Estimated by a model fitted to DFT

{"compound": "Ru(0001)/BaPd(010)", "method": "ML-estimated r2SCAN+rVV10", "work of separation [J m⁻²]": 1.85}
{"compound": "Cmmm Ta5B6(010) on Fd-3m MgCu2(100)", "method": "ML-estimated r2SCAN+rVV10", "work of separation [J m⁻²]": 3.95}
{"compound": "P63/mmc Be(0001) on Fm-3m Ir(111)", "method": "ML-estimated r2SCAN+rVV10", "work of separation [J m⁻²]": 5.22}
{"compound": "P4/mmm FePt(100) on Cmc21 Zn2PN3(100)", "method": "ML-estimated r2SCAN+rVV10", "remark": "this method failed a lab check: work of separation", "work of separation [J m⁻²]": 1.56}
{"compound": "NbRu(111)/Mg2Si(111)", "method": "ML-estimated r2SCAN+rVV10", "remark": "this method failed a lab check: work of separation", "work of separation [J m⁻²]": 3.39}
{"compound": "P4/mmm CuAu(110) on Pm-3m PaIr3(100)", "method": "ML-estimated r2SCAN+rVV10", "work of separation [J m⁻²]": 3.41}
{"compound": "P63/mmc NiAs(10-10) on P63/mcm Ta5N6(0001)", "method": "ML-estimated r2SCAN+rVV10", "work of separation [J m⁻²]": 2.34}
{"compound": "Fd-3m Ge(110) on P4/nmm LaOF(100)", "method": "ML-estimated r2SCAN+rVV10", "work of separation [J m⁻²]": 1.27}
{"compound": "Na(110)/ScVO4(101)", "method": "ML-estimated r2SCAN+rVV10", "remark": "this method failed a lab check: work of separation", "work of separation [J m⁻²]": 1.3}
{"compound": "Fm-3m Cu(111) on Pm-3m MgAu(100)", "method": "ML-estimated r2SCAN+rVV10", "work of separation [J m⁻²]": 2.6}
{"compound": "Nb3Pt(100)/BaTe(100)", "method": "ML-estimated r2SCAN+rVV10", "remark": "this method failed a lab check: work of separation", "work of separation [J m⁻²]": 1.75}
{"compound": "Na(100)/WO3(001)", "method": "ML-estimated r2SCAN+rVV10", "remark": "this method failed a lab check: work of separation", "work of separation [J m⁻²]": 2.04}
{"compound": "SiTe2(0001)/Pa(110)", "method": "ML-estimated r2SCAN+rVV10", "work of separation [J m⁻²]": 2.36}
{"compound": "P6/mmm LaGa2(10-11) on Im-3m Mo(111)", "method": "ML-estimated r2SCAN+rVV10", "work of separation [J m⁻²]": 3.1}
{"compound": "V3Si(111)/ZnO(0001)A", "method": "ML-estimated r2SCAN+rVV10", "remark": "this method failed a lab check: work of separation", "work of separation [J m⁻²]": 3.96}
{"compound": "Ir(111)–ZnO(11−20) interface", "method": "ML-estimated r2SCAN+rVV10", "remark": "this method failed a lab check: a work of adhesion's change between two substrates", "work of separation [J m⁻²]": 1.53}
{"compound": "Ce(111)–polar orthorhombic hafnia-structured HfO2(110) interface", "method": "ML-estimated r2SCAN+rVV10", "remark": "this method failed a lab check: a work of adhesion's change between two substrates", "work of separation [J m⁻²]": 2.03}
{"compound": "R3m ZrCl2(0001) on F-43m SiC(110)", "method": "ML-estimated r2SCAN+rVV10", "work of separation [J m⁻²]": 0.33}
{"compound": "Al5C3N(0001)/CaCN2(01-12)", "method": "ML-estimated r2SCAN+rVV10", "work of separation [J m⁻²]": 0.57}
{"compound": "NiAl(110)–Al-ended V2AlC(0001) interface", "method": "ML-estimated r2SCAN+rVV10", "remark": "this method has passed no lab check, and failed one on pairs that react", "work of separation [J m⁻²]": 3.09}
{"compound": "I4/mcm V5Si3(100) on Pm-3m SrZrO3(100)", "method": "ML-estimated r2SCAN+rVV10", "remark": "this method failed a lab check: work of separation", "work of separation [J m⁻²]": 2.38}
{"compound": "Ta2Se(001)/triclinic HfZrO4(101) [baddeleyite (-101)]", "method": "ML-estimated r2SCAN+rVV10", "remark": "this method failed a lab check: work of separation", "work of separation [J m⁻²]": 0.55}
{"compound": "TaNi3(100)/Ta2Ni(110)", "method": "ML-estimated r2SCAN+rVV10", "work of separation [J m⁻²]": 5.78}
{"compound": "Al(001)–Nb2O5(110) interface", "method": "ML-estimated r2SCAN+rVV10", "remark": "this method failed a lab check: a work of adhesion's change between two substrates", "work of separation [J m⁻²]": 1.26}
{"compound": "I41/amd WB(001) on R3m GeTe(11-20)", "method": "ML-estimated r2SCAN+rVV10", "remark": "this method failed a lab check: work of separation", "work of separation [J m⁻²]": 1.51}
{"compound": "HfRu(110)/Hf5Te4(110)", "method": "ML-estimated r2SCAN+rVV10", "work of separation [J m⁻²]": 2.05}
{"compound": "PtCoO2(01-12)/MoP(0001)", "method": "ML-estimated r2SCAN+rVV10", "work of separation [J m⁻²]": 3.84}
{"compound": "bcc W(100)/Ni3C(10-14)", "method": "ML-estimated r2SCAN+rVV10", "work of separation [J m⁻²]": 5.6}
{"compound": "Fd-3m YPt2(100) on P-3m1 Sc2C(10-10)", "method": "ML-estimated r2SCAN+rVV10", "work of separation [J m⁻²]": 3.39}
{"compound": "Rh(100)/In(001)", "method": "ML-estimated r2SCAN+rVV10", "work of separation [J m⁻²]": 3.33}
{"compound": "ZnO2H2(001)/BaNiO3(11-20)", "method": "ML-estimated r2SCAN+rVV10", "work of separation [J m⁻²]": 1.1}
{"compound": "YH2(110)/Ga(111)", "method": "ML-estimated r2SCAN+rVV10", "work of separation [J m⁻²]": 1.73}